Estimates, from a fitted model

# ML-estimated bulk modulus [GPa]; ML-estimated Debye temperature [K]; ML-estimated room-temperature thermal conductivity [W/(m K)]
CsGaSi1.92Ge0.08O6, 58, 415, 2.40
Fe2.925Ca0.081Mg0.069Al1.9Si2.9Ge0.1O12, 178, 710, 4.16
Sn4TeSe3, 38.7, 195, 0.93
Li2KI3O9, 29.7, 260, 0.89
monoclinic BSbO4 (space group P2_1/c, monoclinic), 94, 513, 25.0
KBGe3S8, 23.8, 248, 1.03
hexagonal SbI5 (space group P6_3/mmc, hexagonal), 8.9, 97.0, 0.498
cubic Mn3Al2(GeS4)3 (space group Ia-3d, cubic), 61, 346, 1.69
Zn0.1Ca0.9LaAgF6, 74, 315, 1.02
FeZn2H6, 73, 458, 2.20
Be3Ga1.96Cr0.04Hf6O18, 204, 498, 3.90
Ti6MgSiC4, 159, 737, 24.9
La2SbS5, 51, 265, 1.11
PbYO2Cl, 57, 235, 2.06
cubic intermetallic Mn0.32Fe0.68 (space group Fm-3m, cubic), 134, 448, 19.1
samarium palladium silicide SmPd2Si2, 135, 334, 30.1